Surrogate-model predictions

At the estimated r²SCAN+rVV10 level, Ce(111) on N-ended Ta2N(−12−11) (ε-Fe2N structure) (remark: this method has passed no lab check, and failed one on pairs that react) shows a work of separation of 3.28 J/m². According to estimated r²SCAN+rVV10, Pm-3m LaPb3(111) on Fm-3m Cu(111) has a work of separation of 2.03 J/m². At the estimated r²SCAN+rVV10 level, a film of cubic VIr3(110) on W(111) [Im-3m] shows a work of separation of 6.52 J/m². At the estimated r²SCAN+rVV10 level, a film of cubic Rh2P(110) on cubic Ir(100) shows a work of separation of 4.6 J/m². According to estimated r²SCAN+rVV10, a film of monoclinic Y2Si2O7(110) on cubic GeTe(100) has a work of separation of 0.42 J/m². At the estimated r²SCAN+rVV10 level, a film of tetragonal SrNb4O6(001) on cubic MgO(100) (remark: this method failed a lab check: work of separation) shows a work of separation of 1.79 J/m². According to estimated r²SCAN+rVV10, a film of hexagonal WSe2(0001) on orthorhombic SrIn2O4(100) has a work of separation of 0.42 J/m². At the estimated r²SCAN+rVV10 level, a film of cubic AcH2(110) on tetragonal CaZnF4(112) (remark: this method failed a lab check: work of separation) shows a work of separation of 1.31 J/m².